These calculated values have been blurred a little, so none is exact

## 3C-carborundum (space group F-43m), O substitutional on C complexed with an O substitutional on C (OC–OC)
approximate hybrid DFT (HSE06) results
(4+/2+) thermodynamic transition level above the valence band edge: 0.67 eV

## theta-Al2O3 (space group C2/m), Ga on Al's site next to a vacancy of Al
approximate hybrid DFT (HSE06) results
(+/0) thermodynamic transition level above the valence band edge: 0.34 eV

## monoclinic HfO2 (space group P21/c), Ti on Hf's site
approximate hybrid DFT (HSE06) results
(0/-) thermodynamic transition level above the valence band edge: 4.16 eV